Machine-learning estimates, not calculations

4H-SiC, Cl_C-Ti_Si complex; ML-HSE06; Fermi-level-dependent binding energy at the conduction band's bottom: 1.39 eV
HfO2 (Pca21), Fe on Hf's site next to interstitial vanadium (V, which isn't a vacancy); ML-HSE06; pairing energy (energy cost of separating the pair) for Fe_{Hf}′′ + vanadiumᵢ′′ -> (Fe_{Hf}-vanadiumᵢ)′′′′: 0.12 eV
alpha-GaN, Hf substituting for Ga as a nearest neighbour of the O_i defect; surrogate HSE06; reaction energy gain for Hf_Ga(+1) + O_i(-2) → Hf_Ga–O_i(-1): 1.67 eV
diamond cubic Si (Fd-3m), one As atom in place of a host Si atom directly beside interstitial Na; ML-HSE06; complex binding energy, As_Si(+1) + Na_i(+1) + 2 e⁻ → As_Si–Na_i(0): 0.09 eV